# Surrogate-model predictions for materials that may not exist

ML-r²SCAN+rVV10 with HSE06 band edges run on F-43m CdSe(110) on Pm-3m CsAu(110) finished: VBM of CdSe relative to CsAu = -0.7 eV
ML-r²SCAN+rVV10 with HSE06 band edges run on Pm-3m ScPd3(100) on Cmcm YBO3(100) (remark: this method failed a lab check) finished: Schottky barrier Φ_n = 2.8 eV
ML-r²SCAN+rVV10 run on K2Li2PdO4 (C2/m) finished: bulk modulus = 72 GPa
ML-r²SCAN with HSE06 band edges run on HfO2 (hafnium(IV) oxide) (Pbca, #61), Cr_Hf (remark: further charges may be stable) finished: ε(0/−1) − E_v = 1.9 eV
ML-DFT (r2SCAN) run on LaY3N4 (P2/c, #13) finished: electron effective mass = 0.25 mₑ
ML-DFT (r2SCAN) run on amorphous SiO2/HfO2 with an oxide layer of 75% U and 25% Nb (remark: a learned potential made the glass; this method failed a lab check; the HfO2 is largely crystalline) finished: threshold voltage shift ΔV_th = -0.25 V
ML-DFT (r2SCAN) run on BaCa6Ir3PbO12 (P63/mmc), (0001) surface finished: surface energy = 1.0 J/m²
ML-r²SCAN with HSE06 band edges run on SrVO2(SeO3)F (Pbca, #61), Mo_V (remark: further charges may be stable) finished: ε(0/−1) − E_v = 4.2 eV
ML-r²SCAN+rVV10 run on Ag2NaLuI6 (P-3m1) finished: estimated band gap E_g = 2.8 eV
ML-DFT (r2SCAN) run on Ba2Ra3Si5Ag10S20 (P21/m) finished: static relative permittivity = 13
ML-DD-RSH-CAM run on SiO2 (silicon(IV) oxide) (I4/mmm, #139), H_i (remark: further charges may be stable) finished: ε(+1/0) − E_v = 7.1 eV
ML-r²SCAN+U run on Na2FeSc3O7 (P63/mmc), Na and Sc on each other's sites, charge: 0 finished: energy required to interchange two atoms on nearby lattice sites = 1.2 eV